Approximate values: calculated results with some random noise added.

The approximate r²SCAN data give the (+/3+) CTL above the VBM for the O vacancy complexed with a Hf substitutional on Al in theta-aluminum oxide (remark: Hf_Al–v_O(+3) has rearranged away from the named sites) as 2.01 eV.
We report the approximate HSE (2+/3+) CTL above the VBM for Ga on Hf's site next to N on O's site in HfZrO4 (Pc, an ordered alloy) as 1.91 eV.
Based on approximate r²SCAN, the (+/2+) CTL above the VBM for a La substitutional on Zr complexed with a La substitutional on Hf in monoclinic HZO (Pc, monoclinic, ordered alloy) (remark: the host may rearrange around La_Hf–La_Zr(+2); the host may rearrange around La_Hf–La_Zr(+1)) is estimated at about -0.23 eV.
As for a N substitutional on O complexed with a Mg substitutional on Al in rhombohedral LAO (remark: Mg_Al–N_O(+1) has rearranged away from the named sites; the host may rearrange around Mg_Al–N_O(+1)), the (+/2+) CTL above the VBM with approximate PBE0 comes out at about 2.10 eV.
For a system consisting of a Ti substitutional on Ga complexed with a Ge substitutional on Ga in beta-gallium(III) oxide, the approximate r²SCAN (+/2+) CTL above the VBM is 2.86 eV.
If approximate r²SCAN is used for O vacancy in wurtzite ZnO (P63mc), the resulting (0/2+) CTL above the VBM is about 0.8 eV.
The approximate PBE0 number for the (2-/-) CTL above the VBM of a C substitutional on N complexed with a C substitutional on N in sinoite (disilicon dinitride oxide) is about 4.4 eV.
Evaluating the (-/0) CTL above the VBM for Al on Si's site next to O on C's site in 4H-SiC (P63mc) with approximate r²SCAN gives about 2.84 eV.
What does approximate HSE give for the (2-/0) CTL above the VBM of H at an interstitial site complexed with H at an interstitial site in cubic aluminum arsenide (remark: at or just beyond a band edge in HSE06)? about 2.40 eV.
Our approximate PBE0 estimate of the (0/+) CTL above the VBM for a Ca substitutional on Ga complexed with a C substitutional on O in monoclinic gallium(III) oxide (remark: the host may rearrange around C_O–Ca_Ga(+1)) is 2.9 eV.
System: Ca on Zr's site next to Nb on Zr's site in monoclinic ZrO2 (P21/c) (remark: the host may rearrange around Ca_Zr–Nb_Zr(+1)); functional: approximate HSE; (-/+) CTL above the VBM: about 1.3 eV.
This section concerns a La substitutional on Hf in tetragonal hafnium orthosilicate (I4_1/amd, tetragonal), whose (0/+) CTL above the VBM in approximate HSE is 0.36 eV.
Evaluating the (6+/8+) CTL above the VBM for a C substitutional on O complexed with a C substitutional on O in monoclinic hafnia (remark: C_O–C_O(+8) may not be converged; C_O–C_O(+6) may not be converged; the host may rearrange around C_O–C_O(+8); a level of C_O–C_O may be missing) with approximate PBE0 gives 0.73 eV.
The approximate PBE0 result for the (2-/0) CTL above the VBM of interstitial O complexed with a Si substitutional on Hf in orthorhombic hafnia (Pca2_1, orthorhombic) is about 2.7 eV.
For the O vacancy complexed with a Nb substitutional on Sn in tetragonal rutile stannic oxide, the (+/3+) CTL above the VBM at the approximate HSE level of theory is about 2.38 eV.
